| compound | symmetry | method | bulk modulus [GPa] |
|---|---|---|---|
| LaGdW2O8 | P-4m2, no. 115 | ML-r2SCAN+U | 140 |